{"compound": "FeZr6In", "space_group": "#123", "method": "ML-r²SCAN", "volume-specific absorption cross-section σ_abs/V of a small sphere in H₂O (700–1350 nm) [μm²/μm³]": 4.10}
{"compound": "Zn12In", "space_group": "#139", "method": "ML-r²SCAN", "volume-specific absorption cross-section σ_abs/V of a small sphere in H₂O (700–1350 nm) [μm²/μm³]": 0.94}
{"compound": "Hf2Pt5Sb", "space_group": "#55", "method": "ML-r²SCAN", "volume-specific absorption cross-section σ_abs/V of a small sphere in H₂O (700–1350 nm) [μm²/μm³]": 3.57}
{"compound": "MgNbNi2", "space_group": "#123", "method": "ML-r²SCAN", "volume-specific absorption cross-section σ_abs/V of a small sphere in H₂O (700–1350 nm) [μm²/μm³]": 4.70}
{"compound": "ScAg6Al", "space_group": "#12", "method": "ML-r²SCAN", "volume-specific absorption cross-section σ_abs/V of a small sphere in H₂O (700–1350 nm) [μm²/μm³]": 4.35}
{"compound": "MgFe2Ni2Ag4P14", "space_group": "#11", "method": "ML-r²SCAN", "volume-specific absorption cross-section σ_abs/V of a small sphere in H₂O (700–1350 nm) [μm²/μm³]": 3.08}
{"compound": "HfMn2Ge5Pd6Au16", "space_group": "#71", "method": "ML-r²SCAN", "volume-specific absorption cross-section σ_abs/V of a small sphere in H₂O (700–1350 nm) [μm²/μm³]": 4.42}
{"compound": "CaNbGe", "space_group": "#129", "method": "ML-r²SCAN", "volume-specific absorption cross-section σ_abs/V of a small sphere in H₂O (700–1350 nm) [μm²/μm³]": 4.74}
{"compound": "AlZn8", "space_group": "#12", "method": "ML-r²SCAN", "volume-specific absorption cross-section σ_abs/V of a small sphere in H₂O (700–1350 nm) [μm²/μm³]": 1.16}
{"compound": "BaMgAgSn2", "space_group": "#119", "method": "ML-r²SCAN", "volume-specific absorption cross-section σ_abs/V of a small sphere in H₂O (700–1350 nm) [μm²/μm³]": 7.28}
{"compound": "GaMgZnSi2", "space_group": "#119", "method": "ML-r²SCAN", "volume-specific absorption cross-section σ_abs/V of a small sphere in H₂O (700–1350 nm) [μm²/μm³]": 5.34}
{"compound": "ScMg3Ni", "space_group": "#12", "method": "ML-r²SCAN", "volume-specific absorption cross-section σ_abs/V of a small sphere in H₂O (700–1350 nm) [μm²/μm³]": 4.87}
{"compound": "HfGe", "space_group": "#194", "method": "ML-r²SCAN", "volume-specific absorption cross-section σ_abs/V of a small sphere in H₂O (700–1350 nm) [μm²/μm³]": 5.08}
{"compound": "Ti2Al2Fe4Cu", "space_group": "#139", "method": "ML-r²SCAN", "volume-specific absorption cross-section σ_abs/V of a small sphere in H₂O (700–1350 nm) [μm²/μm³]": 4.61}
{"compound": "La2RuGaZn", "space_group": "#11", "method": "ML-r²SCAN", "volume-specific absorption cross-section σ_abs/V of a small sphere in H₂O (700–1350 nm) [μm²/μm³]": 5.01}
{"compound": "Zn16Cu3Ir6Ru8", "space_group": "#123", "method": "ML-r²SCAN", "volume-specific absorption cross-section σ_abs/V of a small sphere in H₂O (700–1350 nm) [μm²/μm³]": 5.60}
{"compound": "Ta4Ti2Fe4Pt", "space_group": "#123", "method": "ML-r²SCAN", "volume-specific absorption cross-section σ_abs/V of a small sphere in H₂O (700–1350 nm) [μm²/μm³]": 4.24}
{"compound": "Li6AgCd2", "space_group": "#166", "method": "ML-r²SCAN", "volume-specific absorption cross-section σ_abs/V of a small sphere in H₂O (700–1350 nm) [μm²/μm³]": 1.89}
{"compound": "Zr4InC2Se", "space_group": "#187", "method": "ML-r²SCAN", "volume-specific absorption cross-section σ_abs/V of a small sphere in H₂O (700–1350 nm) [μm²/μm³]": 5.72}
{"compound": "ZrZn4Si2", "space_group": "P42/mnm", "method": "ML-r²SCAN", "volume-specific absorption cross-section σ_abs/V of a small sphere in H₂O (700–1350 nm) [μm²/μm³]": 3.90}
{"compound": "Sr2Ir2Sn", "space_group": "C2/c", "method": "ML-r²SCAN", "volume-specific absorption cross-section σ_abs/V of a small sphere in H₂O (700–1350 nm) [μm²/μm³]": 5.28}
{"compound": "MgNiCuIn", "space_group": "#99", "method": "ML-r²SCAN", "volume-specific absorption cross-section σ_abs/V of a small sphere in H₂O (700–1350 nm) [μm²/μm³]": 6.61}
{"compound": "Mg29Pt8Au22", "space_group": "Pmmm", "method": "ML-r²SCAN", "volume-specific absorption cross-section σ_abs/V of a small sphere in H₂O (700–1350 nm) [μm²/μm³]": 2.41}
{"compound": "Mo3NiPt3Ir2", "space_group": "#189", "method": "ML-r²SCAN", "volume-specific absorption cross-section σ_abs/V of a small sphere in H₂O (700–1350 nm) [μm²/μm³]": 2.86}
{"compound": "Zr4ZnBi", "space_group": "#124", "method": "ML-r²SCAN", "volume-specific absorption cross-section σ_abs/V of a small sphere in H₂O (700–1350 nm) [μm²/μm³]": 5.21}
{"compound": "LuIn3Sb4", "space_group": "#123", "method": "ML-r²SCAN+rVV10", "volume-specific absorption cross-section σ_abs/V of a small sphere in H₂O (700–1350 nm) [μm²/μm³]": 2.99}
{"compound": "BaSc8", "space_group": "#139", "method": "ML-r²SCAN", "volume-specific absorption cross-section σ_abs/V of a small sphere in H₂O (700–1350 nm) [μm²/μm³]": 6.32}
{"compound": "La2NiSn6", "space_group": "#54", "method": "ML-r²SCAN", "volume-specific absorption cross-section σ_abs/V of a small sphere in H₂O (700–1350 nm) [μm²/μm³]": 4.51}
{"compound": "Zr2ZnAl8", "space_group": "#189", "method": "ML-r²SCAN", "volume-specific absorption cross-section σ_abs/V of a small sphere in H₂O (700–1350 nm) [μm²/μm³]": 3.83}
{"compound": "Hf2Al3InW16", "space_group": "#12", "method": "ML-r²SCAN", "volume-specific absorption cross-section σ_abs/V of a small sphere in H₂O (700–1350 nm) [μm²/μm³]": 3.95}
{"compound": "ZrIrCuAl", "space_group": "#166", "method": "ML-r²SCAN", "volume-specific absorption cross-section σ_abs/V of a small sphere in H₂O (700–1350 nm) [μm²/μm³]": 6.54}
{"compound": "Y4Ga2RhN2", "space_group": "C2/m", "method": "ML-r²SCAN", "volume-specific absorption cross-section σ_abs/V of a small sphere in H₂O (700–1350 nm) [μm²/μm³]": 6.62}